Estimated by a model fitted to DFT

surrogate r2SCAN+rVV10 gives P63/mmc Ho(10-10) on P4/nmm ZrSiSe(001) a work of separation of 1.75 J m⁻². surrogate r2SCAN+rVV10 predicts that Fd$\bar{3}$m LiGa(100) on a R$\bar{3}$m CuCrO$_{2}$(1$\bar{1}$02) substrate (remark: this method failed a lab check: work of separation) has a work of separation of 1.29 J m⁻². surrogate r2SCAN+rVV10 predicts that P6$_{3}$/mmc Nb$_{2}$GaC(0001) on a P6$_{3}$mc CdS(0001)B substrate (remark: this method failed a lab check: work of separation) has a work of separation of 3.42 J m⁻². surrogate r2SCAN+rVV10 gives Ir(111) on MgTiO$_{3}$(0001) (ilmenite structure) (remark: this method failed a lab check: a work of adhesion's change between two substrates) a work of separation of 0.99 J m⁻². surrogate r2SCAN+rVV10 gives P4$_{2}$/nmc Nb$_{4}$O$_{5}$(100) on a Cmcm MgTi$_{2}$O$_{5}$(001) substrate (remark: this method failed a lab check: work of separation) a work of separation of 2.56 J m⁻². surrogate r2SCAN+rVV10 predicts that F-43m GaAs(110) on I4/mmm Bi2O2Te(103) has a work of separation of 0.66 J m⁻². surrogate r2SCAN+rVV10 predicts that R$\bar{3}$m Sr$_{3}$V$_{2}$O$_{8}$(0001) on an I4$_{1}$/amd ScPO$_{4}$(110) substrate has a work of separation of 1.13 J m⁻². surrogate r2SCAN+rVV10 gives P63/mmc LiNbO2(0001) on Pnnm FeAs2(010) a work of separation of 0.89 J m⁻². surrogate r2SCAN+rVV10 predicts that P6$_{3}$/m Nb$_{3}$S$_{4}$(11$\bar{2}$0) on an I4/m Nb$_{21}$S$_{8}$(100) substrate has a work of separation of 2.23 J m⁻². surrogate r2SCAN+rVV10 gives P6/mmm ScB$_{2}$(11$\bar{2}$0) on an I4$_{1}$/amd Sn(110) substrate a work of separation of 2.21 J m⁻². surrogate r2SCAN+rVV10 gives P$\bar{6}$m2 MoP(10$\bar{1}$0) on a Pna2$_{1}$ ZnSiN$_{2}$(100) substrate (remark: this method failed a lab check: work of separation) a work of separation of 1.81 J m⁻². surrogate r2SCAN+rVV10 predicts that Fm$\bar{3}$m Co$_{2}$MnSn(100) on an I4/mmm Ba$_{2}$ZrO$_{4}$(001) substrate (remark: this method failed a lab check: work of separation) has a work of separation of 1.51 J m⁻².